These calculated values have been blurred a little, so none is exact

crystal & symmetry & case & method & remark & result \\
\hline
o-HfO2 & Pca21 & Al_Hf substitution next to Zr on the Hf site & approximate HSE06 & the host may rearrange around Al_Hf–Zr_Hf(+2) & ε(+2/+1) above the valence band maximum -0.13 eV \\
α-quartz SiO2 & - & nearest-neighbour pair of a vacancy left by a missing Si atom and S substituting for O & approximate HSE06 & S_O–v_Si(-4) may not be converged & location of ε(-2/-4) above the valence band edge 6.63 eV \\
4H-SiC & - & V_Si-O_i complex & approximate HSE06 & v_Si–O_i(-2) can rearrange into a lower defect; v_Si–O_i can rearrange into a lower defect & ε(-1/-2) referenced to the valence band edge 2.23 eV \\